Estimates, from a fitted model

# ML-estimated C12 [GPa]; ML-estimated thermal conductivity [W/(m K)]; ML-estimated mean atomic volume [Å³]; ML-estimated melting point T_m [K]
Li1.98Cu0.02S, 20.3 8.1 15.42 1556
Ba5Hf4O13, 80 4.26 15.23 2733
Pd0.52Ir0.48, 203 103 14.27 2012
Im-3m F, 3.38 2.80 15.47 75.9
Tb2Be2S5, 45.4 1.76 18.44 1615
Sb7Fe3, 34.8 3.67 20.9 1132
Ga4Ge3Se12, 14.5 1.69 25.8 1043
CsRbF2, 14.2 0.89 24.4 972
Al2Ga5As7, 53 13.1 22.6 1463